Values estimated by a neural network for materials that may not exist (not calculations)

1. Ti₆Cu₆Si₄Pd₂Au₃ [C2/m]: ML-DFT-r2SCAN bulk modulus B 163 GPa
2. HgₓCd₁₋ₓS (x = 0.625)–MgS heterointerface, (001) orientation, at the in-plane lattice constant of InP: ML-HSE06 + spin-orbit coupling (remark: this method failed a lab check) band offset CBM(MgS) − CBM(Hg₀.₆₂₅Cd₀.₃₇₅S) 1.72 eV
3. Na₃Cr₃TiS₈ [R-3m]: ML-DFT-r2SCAN CBM effective mass 1.62 m0
4. SrDy4TiGe3O15 [P-1]: ML-DFT-HSE06 high-frequency relative permittivity 3.64
5. amorphous SiO₂/HfO₂ with a mixed-oxide dipole layer (75% Li, 25% Ti): ML-DFT-r2SCAN (remark: a learned potential made the glass; this method failed a lab check; the HfO2 is largely crystalline) Vt shift -0.780 V
6. SrSmSbS₄ [Pnma]: ML-r²SCAN+rVV10 formation energy -1.71 eV per atom
7. Ra₂AlAmO₅ [P2₁]: ML-r²SCAN+U (remark: without LO-TO splitting) highest optical phonon frequency at Γ 765 cm^-1
8. AgTl2TaTe2S2 [P1]: ML-DFT-r2SCAN ε∞ (r2SCAN) 7.85